Compound  Space group  Case  Theory  Surface energy per unit area [J m-2]
SrCu5Sn  Pnma  (100) surface  ML-r2SCAN+rVV10  1.22